Values estimated by a neural network (not first-principles results):

Task: estimate the ML-HSE06 + spin-orbit coupling result for In0.1875Ga0.8125Sb/In0.1875Al0.8125As0.375Sb0.625 on In0.1875Al0.8125As0.1875Sb0.8125(001) (remark: this method failed a lab check).
Answer: band offset CBM(In0.1875Al0.8125As0.375Sb0.625) − CBM(In0.1875Ga0.8125Sb) 0.4 eV

Task: estimate the ML-r2SCAN with hybrid band edges result for the a-Tm0.8Zr0.2O1.6/monolayer WSe2 insulator-semiconductor interface (remark: a learned potential made the glass; this method failed a lab check; 4f levels left out).
Answer: conduction-edge offset (barrier for electrons) 2.4 eV